{"compound": "Cs2PbCl6", "space_group": "Fm-3m", "method": "ML-HSE06", "electronic permittivity": 3.00}
{"compound": "MgSc2ON2", "space_group": "P21/m", "method": "ML-r²SCAN", "electronic permittivity by r2SCAN": 6.69}
{"compound": "SnAs₄S₈", "space_group": "C2/c", "method": "ML-r²SCAN", "electronic permittivity": 8.8}
{"compound": "SrZrNSF", "space_group": "Pmmn", "method": "ML-PBEsol+U", "electronic permittivity": 5.77}